# Learned estimates of DFT results for possibly hypothetical materials

ML-r²SCAN+rVV10 run on tetragonal Pb2ZrTiO6 (110) [perovskite (100)] on a cubic Ge (110) substrate finished: shortest distance across = 1.89 Å
ML-r²SCAN run on orthorhombic Ca6CoC2N7 (space group P21212), evaluated at temperature T = 300 K finished: median free path (heat carriers) = 11.0 nm